Task: estimate the ML-r2SCAN meta-GGA result for ZnO-Ga2O3-Al2O3-In2O3 glass (24 mol% Ga2O3, 8.2 mol% Al2O3 and 4.8 mol% In2O3, balance ZnO) (remark: a learned potential made the glass).
Answer: dielectric constant κ (static) 12

Task: estimate the ML-r2SCAN meta-GGA result for In2O3-SnO2-ZnO-Ga2O3 glass (24 mol% In2O3, 20 mol% ZnO and 9.3 mol% Ga2O3, balance SnO2) (remark: a learned potential made the glass).
Answer: dielectric constant κ (static) 15

Task: estimate the ML-r2SCAN meta-GGA result for ZrO2-WO3 glass (48 mol% WO3, balance ZrO2) (remark: a learned potential made the glass).
Answer: dielectric constant κ (static) 15

Q: What does ML-r2SCAN meta-GGA give for amorphous As31Si51Sb18 (remark: a learned potential made the glass)?
A: The dielectric constant κ (static) is 18.

Task: estimate the ML-r2SCAN meta-GGA result for Si0.79Ba0.21O1.79 glass (remark: a learned potential made the glass).
Answer: dielectric constant κ (static) 6.5

Q: What does ML-r2SCAN meta-GGA give for amorphous Ni40Ti35Si19La6 oxide (remark: a learned potential made the glass)?
A: The dielectric constant κ (static) is 15.

Q: What does ML-r2SCAN meta-GGA give for SiO2-Al2O3-ZrO2 glass (24.5 mol% ZrO2 and 22.7 mol% Al2O3, balance SiO2) (remark: a learned potential made the glass)?
A: The dielectric constant κ (static) is 8.

Q: What does ML-r2SCAN meta-GGA give for TiO2-Ta2O5-Nb2O5 glass (30.3 mol% Ta2O5 and 7.6 mol% Nb2O5, balance TiO2) (remark: a learned potential made the glass)?
A: The dielectric constant κ (static) is 24.